Estimates, from a fitted model

For each compound: ML-estimated average volume per atom [Å³/atom]; ML-estimated energy of formation [eV/atom]; ML-estimated Young modulus [gigapascals]; ML-estimated room-temperature thermal conductivity [W/(m K)]; ML-estimated Debye temperature [kelvin]
Ni(BaN)₂ is 21.7 -0.64 63 2.19 239
HfPd₆F₆ (Pbcm) is 13.52 -1.65 88 6.6 253
TiSe₃O₈ is 13.62 -1.46 69 1.70 335
CeTiSeO3 is 15.71 -3.11 119 2.08 341
LiYZrS₄ (Imma) is 22.2 -1.95 63 1.87 300
YbCuH₃SO₇ is 10.41 -1.79 73 2.43 365
Ca₄Ag₃Ge₂₀ is 21.1 -0.22 74 9.1 266
ErTl₂Ga is 23.1 -0.34 53 28.8 148